| Formula | Symmetry | Method | Elastic tensor component C44 [GPa] |
|---|---|---|---|
| La2Co4GaSb3 | R3 | ML-r²SCAN | 48.5 |
| Tl3Bi2SbO6 | C2/m | ML-r²SCAN | 20.5 |
| Bi₃Yb₂S₂ | R3̄m | ML-r²SCAN | 20.9 |
| Au₈ZnGa₂ | P1̄ | ML-r²SCAN | 26.4 |
| Ca₂Ge (dicalcium germanide) | Fd3̄m | ML-r²SCAN | 23.9 |
| Rh₅Mn₃ | Pbam | ML-r²SCAN | 122.0 |
| Ba₂CuNiO₂Se₂ | P3m1 | ML-r²SCAN | 23.9 |
| SrMgSe₂ | Pnma | ML-r²SCAN+rVV10 | 24.4 |
| PtGe₂ (platinum digermanide) | Pnnm | ML-r²SCAN | 56.9 |
| Mg2FeZn3 | Cmcm | ML-r²SCAN | 47.5 |
| CsInCl₃ | C2/c | ML-r²SCAN+U+rVV10 | 7.1 |
| Th₁₂TePt₅C₉ | P4̄3m | ML-r²SCAN | 44.2 |
| BaY₄Zn₅ | P4/mmm | ML-r²SCAN | 36.3 |
| Sc₄PdCo₂Ge | R3̄m | ML-r²SCAN | 56.0 |
| Sr₂RhAu₃Al₄ | P4̄m2 | ML-r²SCAN | 36.5 |
| K₂TeO₄ (potassium tellurate) | Pnma | ML-r²SCAN | 13.8 |
| Sr₂Mn₂Hf₂N | I4₁/amd | ML-r²SCAN | 29.3 |
| Na₂LiBiO₄ | P1̄ | ML-r²SCAN+rVV10 | 45.8 |
| SiTi₂Te₂ | Ibam | ML-r²SCAN | 24.1 |
| Ba₅Si₂N₆ | C2/c | ML-r²SCAN | 26.8 |
| SmPtAl | Cmce | ML-r²SCAN | 43.9 |
| YTi5N6 | C2/m | ML-r²SCAN | 183.3 |
| La12Al4Ni9Pd3 | Cmcm | ML-r²SCAN | 18.0 |
| YAg3PdO4 | C2/c | ML-r²SCAN | 13.8 |
| Ca2Pd3Au | R-3m | ML-r²SCAN | 35.1 |
| Sr₂GaSbO₆ | Fm3̄m | ML-r²SCAN | 110.3 |
| Ta₄Te₄Ru | C2/m | ML-r²SCAN+rVV10 | 37.2 |
| Pt₃Te₂ | C2/c | ML-r²SCAN | 42.9 |
| RbMoO2F3 | Imma | ML-r²SCAN | 10.0 |
| Pb₂CdO₂Br₂ | C2/m | ML-r²SCAN | 16.4 |
| CaBH₇C₆N₄F | C2/m | ML-r²SCAN+rVV10 | 6.5 |
| Y2Al4ZnCu6Ir2 | P-1 | ML-r²SCAN | 63.4 |